Machine-learning estimates, not calculations

| Formula | Method | Remark | Work of interfacial separation [J m⁻²] |
|---|---|---|---|
| cubic TmTl (111)/cubic Au (111) stack | ML-predicted r²SCAN+rVV10 | - | 2.65 |
| orthorhombic TaB (001)/orthorhombic AlTaO4 (010) stack | ML-predicted r²SCAN+rVV10 | this method failed a lab check: work of separation | 2.41 |
| cubic KBr (100)/tetragonal Ba3In2O6 (001) stack | ML-predicted r²SCAN+rVV10 | - | 0.34 |
| cubic PdAs2 (111)/rhombohedral TlSbTe2 (0001) stack | ML-predicted r²SCAN+rVV10 | this method failed a lab check: work of separation | 0.82 |